Properties predicted by machine learning:

With ML-r2SCAN meta-GGA, we obtain for Ni<sub>5</sub>SbHf (P4/mmm, #123) a volume of 14 Å³/atom.

With ML-DFT (PBEsol), we obtain for Hf5TiC5 (C2/m) a volume of 13 Å³/atom.

Calculations on NbAg<sub>12</sub> (I4, #79) with ML-r2SCAN meta-GGA yield a volume of 18 Å³/atom.

Calculations on La<sub>6</sub>BiSe<sub>2</sub>S<sub>3</sub> (C2/m, #12) with ML-r2SCAN+rVV10 yield a volume of 28 Å³/atom.